A fitted model's guesses for known or invented materials (not calculations)

We ran ML-r²SCAN with HSE06 band edges on a B vacancy (VB) in Ca3B2N4 (Immm) (growth conditions most conducive to defect formation) (remark: further charges may be stable) and found that its defect formation energy at mid-gap is 2.1 eV.
When the P self-interstitial (P_i) in K4MgP14 (potassium magnesium phosphide) (P1) (growth conditions most conducive to defect formation) is calculated with ML-r²SCAN+rVV10 with HSE06 band edges (remark: further charges may be stable), the defect formation energy at mid-gap is 1.3 eV.
When an Al atom occupying a Zr lattice site (AlZr) in Zr3O3N2 (Cmcm) is calculated with an ML model of the study of a defect (r²SCAN, against HSE06's band edges, with one trapped carrier's self-interaction removed) (remark: further charges may be stable), the defect formation energy E_f (E_F at midgap, most favorable chemical potentials) is 2.3 eV.
When Si on Ti's site in Ge2Ti3O8 (C2/m) (in the growth that favours it most) is calculated with ML-r²SCAN+rVV10 with HSE06 band edges (remark: further charges may be stable), the defect formation energy at mid-gap is 0.6 eV.
When an I vacancy (VI) in Ac(CN2)I (P21/m) is calculated with an ML model of the study of a defect (r²SCAN+rVV10, against HSE06's band edges) (remark: further charges may be stable), the defect formation energy E_f (E_F at midgap, most favorable chemical potentials) is 1.0 eV.
When a Li atom occupying a Mg lattice site (LiMg) in MgAl2Se4 (magnesium aluminum selenide) (R-3m) (growth conditions most conducive to defect formation) is calculated with ML-r²SCAN+rVV10 with HSE06 band edges (remark: further charges may be stable), the defect formation energy at mid-gap is 0.6 eV.
We ran ML-r²SCAN+rVV10 with HSE06 band edges on Co on Al's site in Ba2CaAl2As4 (C2/m) (in the growth that favours it most) (remark: further charges may be stable) and found that its defect formation energy at mid-gap is 0.8 eV.
When a Zn vacancy (VZn) in ZnGaGeAs3 (Cm) (growth conditions most conducive to defect formation) is calculated with ML-r²SCAN+rVV10 with HSE06 band edges (remark: further charges may be stable), the defect formation energy at mid-gap is 1.4 eV.
When a Ge vacancy (VGe) in SrGe2As2 (P42mc) (growth conditions most conducive to defect formation) is calculated with ML-r²SCAN with HSE06 band edges (remark: further charges may be stable), the defect formation energy at mid-gap is 1.1 eV.
When a N vacancy (VN) in Sr6N3HCl2 (P-3m1) (growth conditions most conducive to defect formation) is calculated with ML-r²SCAN with HSE06 band edges (remark: further charges may be stable), the defect formation energy at mid-gap is 0.1 eV.
We ran ML-r²SCAN+rVV10 with HSE06 band edges on a K vacancy (VK) in CsKTe (cesium potassium telluride) (P4/nmm) (growth conditions most conducive to defect formation) (remark: further charges may be stable) and found that its defect formation energy at mid-gap is 0.4 eV.
We ran ML-r²SCAN with HSE06 band edges on V on Ti's site in Sr3Ti2O7 (I4/mmm) (in the growth that favours it most) (remark: further charges may be stable) and found that its defect formation energy at mid-gap is -0.6 eV.
When La on Ba's site in BaCu6Ge2S8 (Pbcm) (in the growth that favours it most) is calculated with ML-r²SCAN with HSE06 band edges (remark: further charges may be stable), the defect formation energy at mid-gap is 0.9 eV.
We ran an ML model of the study of a defect (r²SCAN, against HSE06's band edges) on a N atom occupying an O lattice site (NO) in Ba3Te2O9 (P63/mmc) (remark: further charges may be stable) and found that its defect formation energy E_f (E_F at midgap, most favorable chemical potentials) is 4.3 eV.
When a Bi-on-Se antisite defect (BiSe) in ScBiSe3 (scandium bismuth selenide) (P21/m) (growth conditions most conducive to defect formation) is calculated with ML-r²SCAN+rVV10 with HSE06 band edges (remark: further charges may be stable), the defect formation energy at mid-gap is 0.7 eV.
We ran an ML model of the study of a defect (r²SCAN, against HSE06's band edges, with one trapped carrier's self-interaction removed) on F on Se's site in La4ZnO4TeSe2 (I-4m2) (remark: further charges may be stable) and found that its defect formation energy E_f (E_F at midgap, most favorable chemical potentials) is 1.1 eV.
We ran ML-r²SCAN with HSE06 band edges on the Sn self-interstitial (Sn_i) in SnSe2 (tin selenide) (P21/c) (growth conditions most conducive to defect formation) (remark: further charges may be stable) and found that its defect formation energy at mid-gap is 1.0 eV.
When a Fe substitutional on U in UPbO₄ (Pbcm) (under the most favorable growth conditions for the defect) is calculated with ML-r²SCAN with HSE06 band edges (remark: further charges may be stable), the defect formation energy at mid-gap is 1.8 eV.
We ran ML-r²SCAN+rVV10 with HSE06 band edges on Li vacancy in LiLuTe2 (P3m1) (in the growth that favours it most) (remark: further charges may be stable) and found that its defect formation energy at mid-gap is 0.0 eV.
We ran ML-r²SCAN+rVV10 with HSE06 band edges on the S self-interstitial (S_i) in Rb3TlS3 (rubidium thallium sulfide) (C2/m) (growth conditions most conducive to defect formation) (remark: further charges may be stable) and found that its defect formation energy at mid-gap is 0.7 eV.
We ran ML-r²SCAN+rVV10 with HSE06 band edges on a Se vacancy (VSe) in ZnMnAl4Se8 (zinc manganese aluminum selenide) (P-4) (growth conditions most conducive to defect formation) (remark: further charges may be stable) and found that its defect formation energy at mid-gap is 2.2 eV.
When an Er atom occupying a Li lattice site (ErLi) in RbLi2BO3 (C222) (growth conditions most conducive to defect formation) is calculated with ML-r²SCAN with HSE06 band edges (remark: further charges may be stable), the defect formation energy at mid-gap is 2.0 eV.
When a Zn atom occupying a Mg lattice site (ZnMg) in MgGa2O4 (magnesium gallium oxide) (Imma) (growth conditions most conducive to defect formation) is calculated with ML-r²SCAN with HSE06 band edges (remark: further charges may be stable), the defect formation energy at mid-gap is 0.0 eV.
We ran an ML model of the study of a defect (r²SCAN, against HSE06's band edges) on a Cl interstitial defect (Cl_i) in ZrSnO4 (zirconium tin oxide) (Cmmm) (remark: further charges may be stable) and found that its defect formation energy E_f (E_F at midgap, most favorable chemical potentials) is 5.8 eV.
We ran an ML model of the study of a defect (r²SCAN, against HSE06's band edges) on a Cu interstitial defect (Cu_i) in Zn2SiO4-IV (remark: further charges may be stable) and found that its defect formation energy E_f (E_F at midgap, most favorable chemical potentials) is 1.3 eV.
We ran ML-r²SCAN with HSE06 band edges on an Au atom occupying a K lattice site (AuK) in KBa6MgBi3Te3 (R3) (growth conditions most conducive to defect formation) (remark: further charges may be stable) and found that its defect formation energy at mid-gap is 0.8 eV.
When a Te atom occupying a F lattice site (TeF) in cubic KY3F10 (growth conditions most conducive to defect formation) is calculated with ML-r²SCAN with HSE06 band edges (remark: further charges may be stable), the defect formation energy at mid-gap is 3.2 eV.
When F on O's site in CuPbO2 (P63/mmc) (in the growth that favours it most) is calculated with ML-r²SCAN with HSE06 band edges (remark: further charges may be stable), the defect formation energy at mid-gap is 0.8 eV.
We ran ML-r²SCAN+rVV10 with HSE06 band edges on an Au atom occupying a Ga lattice site (AuGa) in Mg3Ga6As8 (magnesium gallium arsenide) (P-42m) (growth conditions most conducive to defect formation) (remark: further charges may be stable) and found that its defect formation energy at mid-gap is 1.5 eV.
We ran ML-r²SCAN with HSE06 band edges on the Sc self-interstitial (Sc_i) in ScNbO4 (scandium niobium oxide) (P2/c) (growth conditions most conducive to defect formation) (remark: further charges may be stable) and found that its defect formation energy at mid-gap is -0.5 eV.
We ran ML-r²SCAN with HSE06 band edges on an Ag interstitial defect (Ag_i) in SiO2 (C2/c) (growth conditions most conducive to defect formation) (remark: further charges may be stable) and found that its defect formation energy at mid-gap is 2.7 eV.
We ran an ML model of the study of a defect (r²SCAN+rVV10, against HSE06's band edges, with one trapped carrier's self-interaction removed) on Ge on Si's site in SiSBr2 (C2/c) (remark: further charges may be stable) and found that its defect formation energy E_f (E_F at midgap, most favorable chemical potentials) is 0.3 eV.